{"compound": "IrMgCsCl6", "space_group": "P312", "method": "ML-r2SCAN+U+rVV10", "electron band mass [m_e]": 9}
{"compound": "Pb2Fe6RaSe10", "space_group": "Pm", "method": "ML-r2SCAN+rVV10", "electron band mass [m_e]": 8}